Crystal & Symmetry & System & Functional & Remark & Result \\
\hline
orthorhombic BaTiO$_3$(100)/monoclinic BiO$_2$(001) junction & - & - & ML-r2SCAN+rVV10 with HSE06 band edges & - & valence offset (film less substrate) 0.38 eV \\
InGaP2 & P-4m2 & P vacancy, in the growth that favours it most & ML-r2SCAN with HSE06 band edges & further charges may be stable & formation energy with Fermi level in mid gap 1.98 eV \\
Li2BaCaP2 & P-3m1 & - & ML-r2SCAN & - & hole mass 0.45 m_e \\
orthorhombic CaN$_4$ScZr$_2$ & Imma & - & ML-r2SCAN & - & estimated band gap 0.00 eV \\